Estimates for ideal, clean interfaces

film of chromium (100) on niobium monoboride (001) by ML-r2SCAN+rVV10 → work of separation 4.33 J/m²
film of Hf5Al3N (0001) on MgAu (111) by ML-r2SCAN+rVV10 → work of separation 3.42 J/m²
film of sodium peroxide (10-10) on magnesium fluoride (100) by ML-r2SCAN+rVV10 → work of separation 0.92 J/m²
film of tin (110) on Y3Ge4 (001) by ML-r2SCAN+rVV10 → work of separation 1.51 J/m²
film of manganese aluminum (201) on NbIr (100) by ML-r2SCAN+rVV10 → work of separation 4.56 J/m²
film of tantalum hemicarbide (0001) on Ti2GaC (0001) by ML-r2SCAN+rVV10 → work of separation 5.61 J/m²
film of Cr5B3 (101) on Co2FeAl (110) by ML-r2SCAN+rVV10 → work of separation 4.67 J/m²
film of lanthanum tristannide (110) on ThNi2 (10-10) by ML-r2SCAN+rVV10 → work of separation 3.33 J/m²
film of Mn5Ge3 (10-10) on tungsten carbide (10-10) by ML-r2SCAN+rVV10 → work of separation 3.2 J/m²
cobalt aluminide (110) on top of carbon (0001) (graphite structure) by ML-r2SCAN+rVV10 (remark: this method failed its lab check) → work of separation 0.31 J/m²
film of titanium trialuminide (101) on scandium arsenide (100) by ML-r2SCAN+rVV10 → work of separation 1.74 J/m²
film of BaNb4O6 (001) on platinum digermanide (110) by ML-r2SCAN+rVV10 → work of separation 1 J/m²